Cr3CoSi2Ni3Rh6 (R3); ML-r2SCAN; modulus of elasticity in shear 96 GPa
molybdenum oxytribromide (P21/c), T = 300 K; ML-r²SCAN+rVV10; lattice thermal conductivity κ_pure of isotopically pure material 0.89 W m⁻¹ K⁻¹
Al3O5 (P-1); ML-HSE06; predicted band gap E_g 5.46 eV
Ni4Cd2Ga3 (I4/mmm); ML-r2SCAN; predicted band gap E_g 0.00 eV
Er3CuGeS7 (P63); ML-r2SCAN; modulus of elasticity in shear 35.6 GPa
La0.65Si0.35O0.855N0.547 glass; ML-r2SCAN (remark: a learned potential made the glass); predicted E_g (with band tails) 2.81 eV
silica–SiIr interface; ML-r2SCAN (remark: a learned potential made the glass); unrelaxed interfacial separation energy per unit area 0.60 J m⁻²
La12Ni2Ag3Ru (I4/mmm); ML-r2SCAN; ħω_p 2.31 eV
amorphous Fe70B15Mo15; ML-r2SCAN (remark: a learned potential made the glass); mass density ρ_m 7.93 g/cc
Pm-3m ScRh3(110)/Fd-3m zinc gallate (110) stack; ML-r²SCAN+rVV10 with HSE06 band edges (remark: this method failed a lab check); Schottky barrier Φ_n 0.96 eV
Mg2OS (I-42d), (101) facet, from the bulk band edges; ML-r2SCAN; E_vac − E_VBM 6.16 eV
Pm-3m SrTl(110)/F-43m boron nitride (110) stack; ML-r²SCAN+rVV10 with HSE06 band edges (remark: this method failed a lab check); Schottky barrier Φ_n 2.01 eV
53.8B2O3–17.1Li2O–29.1GeO2 glass (mol%); ML-r²SCAN with HSE06's shift (remark: a learned potential made the glass; this method failed a lab check); predicted Tauc optical gap 6.07 eV
SnB2S4 (P21/c), missing S atom, in the growth regime where the defect forms most readily; ML-r²SCAN+rVV10 with HSE06 band edges (remark: further charges may be stable); energy of defect formation with the Fermi level at the gap centre 1.91 eV
amorphous Sb94Al6 oxide; ML-r2SCAN (remark: a learned potential made the glass); formation energy -1.83 eV/atom
calcium oxalate (Pmna), interstitial Li atom; ML-r²SCAN with HSE06 band edges (remark: further charges may be stable); (+/0) donor level above the valence band 3.74 eV
Si76N24 glass (density 2.579 g/cm³); ML-r²SCAN+rVV10 (remark: a learned potential made the glass); formation energy -0.23 eV/atom
Ba2Pb (Fm-3m), (331) facet; ML-r2SCAN; γ_surf 0.42 J m⁻²
bcc tungsten, isolated Zn solute atom; ML-r2SCAN; ΔH_sol (elemental solute reference) 1.23 eV
I4/mcm titanium diantimonide (101) on top of R3m barium titanate (11-20); ML-r²SCAN+rVV10 (remark: this method failed a lab check); ideal work of separation (W_sep) 1.18 J m⁻²
Sr2Cr7Mo3O22 (P21/c); ML-r²SCAN+U; modulus of elasticity in shear 66 GPa
iridium(111)/Mo-terminated A15-type trimolybdenum silicide (001) interface; ML-r²SCAN+rVV10 (remark: this method failed a lab check); separation work 4.71 J m⁻²
Sc2VO4(PO4) (I-4m2), (100) facet; ML-r2SCAN; E_vac − E_VBM 7.83 eV
amorphous As2S90Te8; ML-r2SCAN (remark: a learned potential made the glass); static dielectric constant 6.15